At the ML-r2SCAN+U level, Ba3SrMn2Mo2O12 (Imm2) shows a d(log moment)/d(log volume) of 0.16.
According to ML-r2SCAN+U, barium manganese tetrafluoride (I4₁/a) has a d(log moment)/d(log volume) of 0.02.
According to ML-DFT-r2SCAN, V4 Zn5 (C2/m) has a d(log moment)/d(log volume) of 4.71.
At the ML-DFT-r2SCAN level, Ni1 P1 Th2 (Amm2) shows a d(log moment)/d(log volume) of 4.47.